Neural-network predictions for known or invented materials (not first-principles results):

ML-r2SCAN predicts that a-Ga18Ge23Se59 (remark: a learned potential made the glass) has a static dielectric constant of 13.3.

ML-HSE06 with spin–orbit coupling gives the In0.0625Al0.5625Ga0.375N/In0.3125Al0.25Ga0.4375N heterojunction, (0001) orientation, at the in-plane lattice constant of AlN (remark: this method failed a lab check) an electron barrier from the first layer into the second of -1.04 eV.

ML-r2SCAN+rVV10 predicts that La(001) on CoSi2(110) (fluorite structure) (remark: this method failed a lab check) has a work of separation of 3.26 J/m².

ML-HSE06 with spin–orbit coupling gives the Si0.53125Ge0.46875/In0.5625Ga0.4375As0.375P0.625 heterojunction, (001) orientation, at the in-plane lattice constant of Ge0.9Sn0.1 (remark: this method failed a lab check) an electron barrier from the first layer into the second of 0.28 eV.

ML-r2SCAN+rVV10 gives the (10-1) surface of KNa3Zr2Se6 in C2/m a surface energy of 0.43 J/m2.

ML-r2SCAN+rVV10 predicts that triclinic C20H30S8O8 in P-1, triclinic has a hole mass of 7.8 m_e.

ML-r2SCAN gives orthorhombic Y3CuSi8Ni4 in Fdd2, orthorhombic an estimated band gap of 0.00 eV.

ML-r2SCAN predicts that LaYMg6 in Amm2 has a plasma frequency of 3.13 eV.